ML estimates for materials that may not exist

- In0.125Ga0.875As/Al0.875Ga0.125As on In0.125Al0.875As(001): ML-HSE06 with spin–orbit coupling (remark: this method failed a lab check) band offset VBM(In0.125Ga0.875As) − VBM(Al0.875Ga0.125As) 0.50 eV
- Ga0.6875In0.3125P/GaSb0.25As0.75 heterostructure, pseudomorphic on GaAs(001): ML-HSE06 with spin–orbit coupling (remark: this method failed a lab check) band offset VBM(In0.3125Ga0.6875P) − VBM(GaAs0.75Sb0.25) -0.79 eV
- In0.875Al0.125As0.1875P0.8125/In0.75Ga0.25As0.3125P0.6875 on GaAs(001): ML-HSE06 with spin–orbit coupling (remark: this method failed a lab check) band offset VBM(In0.875Al0.125As0.1875P0.8125) − VBM(In0.75Ga0.25As0.3125P0.6875) -0.11 eV
- InAs/Cd0.125Mg0.875Te on InAs(110): ML-HSE06 with spin–orbit coupling (remark: this method failed a lab check) band offset VBM(InAs) − VBM(Cd0.125Mg0.875Te) 0.51 eV